Estimated by a model fitted to DFT

At the ML-DFT-HSE06 level, Na on Sn's site next to P on Sn's site in rutile SnO2 in P42/mnm (remark: shallow levels aren't counted) shows an ε(0/-1) − Ev of 1.08 eV.